formula  space group  theory  remark  result
tetragonal Fe2VCoPt2Al2  No. 115  ML-DFT-r2SCAN  -  elastic stiffness constant C12 84 GPa
triclinic Ga2TiO2  No. 2  ML-DFT-r2SCAN  probably metallic, and in good metals electrons carry most of the heat  minimum lattice thermal conductivity κ_min 1.00 W/(m K)
triclinic C12H12Cl4CuO2  No. 2  ML-r2SCAN+rVV10  -  average sound velocity 1.97 km/s
amorphous Lu33Ga28Al23Si16 oxynitride with 42% N  -  ML-r2SCAN with HSE06's shift  a learned potential made the glass; this method failed a lab check  refractive index n at λ = 633 nm 2.030